Estimates for ideal, clean interfaces

{"formula": "cubic PdCu₃(100) covered by hexagonal ZrNi₃(101̄0)", "xc": "ML-estimated r2SCAN+rVV10", "work of separation [J/m^2]": 3.93}
{"formula": "Pm-3m CoAl(110) on Pm-3m HfIr3(111)", "xc": "ML-estimated r2SCAN+rVV10", "work of separation [J/m^2]": 4.75}
{"formula": "orthorhombic K₂PtS₂(001) covered by cubic V₃Si(100)", "xc": "ML-estimated r2SCAN+rVV10", "remark": "this method failed a lab check: work of separation", "work of separation [J/m^2]": 0.74}
{"formula": "rhombohedral YOF(0001) covered by bcc W(100)", "xc": "ML-estimated r2SCAN+rVV10", "remark": "this method failed a lab check: work of separation", "work of separation [J/m^2]": 1.14}
{"formula": "rhombohedral MgB₉N(101̄1) covered by hexagonal SrPd₅(101̄0)", "xc": "ML-estimated r2SCAN+rVV10", "remark": "this method failed a lab check: work of separation", "work of separation [J/m^2]": 3.47}
{"formula": "V(110) on Y2SiO5(001) (X2 oxyorthosilicate structure)", "xc": "ML-estimated r2SCAN+rVV10", "remark": "this method failed a lab check: a work of adhesion's change between two substrates", "work of separation [J/m^2]": 1.54}
{"formula": "Fm-3m Ac(110) on F-43m BP(110)", "xc": "ML-estimated r2SCAN+rVV10", "remark": "this method failed a lab check: work of separation", "work of separation [J/m^2]": 1.81}
{"formula": "rock-salt HoS(100) covered by orthorhombic Ir₂Si(100)", "xc": "ML-estimated r2SCAN+rVV10", "work of separation [J/m^2]": 2.95}